Approximate values from a learned model for possibly hypothetical materials (not simulated directly):

a-Mg0.41Al0.26Ti0.2Hf0.13O1.46 / ML-r²SCAN+rVV10 (remark: a learned potential made the glass) / Young's modulus: 134 GPa
a-As0.06P0.16Te0.26Se0.52 / ML-r²SCAN+rVV10 (remark: a learned potential made the glass) / Young's modulus: 15.9 GPa
a-BZrAlOxNy (B:Zr:Al = 54:32:14, O:N = 82:18) / ML-r²SCAN+rVV10 (remark: a learned potential made the glass) / Young's modulus: 98 GPa
a-Ti0.46Zn0.44Ge0.1O1.56 / ML-r²SCAN+rVV10 (remark: a learned potential made the glass) / Young's modulus: 103 GPa
a-B0.87Ca0.13O1.435 / ML-r²SCAN+rVV10 (remark: a learned potential made the glass) / Young's modulus: 48.2 GPa
a-La0.61Hf0.29W0.1O1.795 / ML-r²SCAN+rVV10 (remark: a learned potential made the glass) / Young's modulus: 88 GPa
a-Ca0.71C0.06H0.23 (2.280 g/cm3) / ML-r²SCAN+rVV10 (remark: a learned potential made the glass) / Young's modulus: 32.8 GPa
a-Si0.68Zr0.19Al0.13O1.935 / ML-r²SCAN+rVV10 (remark: a learned potential made the glass) / Young's modulus: 72 GPa
amorphous Si6Se79S15 / ML-r²SCAN+rVV10 (remark: a learned potential made the glass) / Young's modulus: 11.1 GPa
a-Ge0.19Si0.08Te0.43S0.3 / ML-r²SCAN+rVV10 (remark: a learned potential made the glass) / Young's modulus: 17.8 GPa
a-Al0.4B0.38Na0.22O1.28 / ML-r²SCAN+rVV10 (remark: a learned potential made the glass) / Young's modulus: 59 GPa
Ta0.86P0.14 metallic glass / ML-r²SCAN+rVV10 (remark: a learned potential made the glass) / Young's modulus: 172 GPa
a-Ti0.69Te0.31O2 / ML-r²SCAN+rVV10 (remark: a learned potential made the glass) / Young's modulus: 82 GPa
a-Si0.44Al0.2P0.19Zn0.17O1.825 / ML-r²SCAN+rVV10 (remark: a learned potential made the glass) / Young's modulus: 65 GPa
a-Si0.52Ca0.39Ta0.09O1.655 / ML-r²SCAN+rVV10 (remark: a learned potential made the glass) / Young's modulus: 71 GPa
a-Sn0.6Ca0.4O1.6 / ML-r²SCAN+rVV10 (remark: a learned potential made the glass) / Young's modulus: 100 GPa
a-Zr0.27As0.13Se0.6 / ML-r²SCAN+rVV10 (remark: a learned potential made the glass) / Young's modulus: 36.6 GPa
a-HfTiLaZrOxNy (Hf:Ti:La:Zr = 39:26:17:18, O:N = 91:9) / ML-r²SCAN+rVV10 (remark: a learned potential made the glass) / Young's modulus: 127 GPa
Fe0.77Lu0.09Si0.14 metallic glass / ML-r2SCAN (remark: a learned potential made the glass; the modulus is about 15% above a fully relaxed glass's) / Young's modulus: 131 GPa
a-Ta0.61C0.08N0.04H0.27 (2.464 g/cm3) / ML-r²SCAN+rVV10 (remark: a learned potential made the glass) / Young's modulus: 231 GPa
a-Si0.64Na0.36O1.46 / ML-r²SCAN+rVV10 (remark: a learned potential made the glass) / Young's modulus: 51.3 GPa
amorphous Hf73La27 oxynitride with 46% N / ML-r²SCAN+rVV10 (remark: a learned potential made the glass) / Young's modulus: 127 GPa
Fe0.88Co0.04B0.02P0.06 metallic glass / ML-r2SCAN (remark: a learned potential made the glass; the modulus is about 15% above a fully relaxed glass's) / Young's modulus: 146 GPa
amorphous Zn46In27Mg16Si11 oxide / ML-r²SCAN+rVV10 (remark: a learned potential made the glass) / Young's modulus: 99 GPa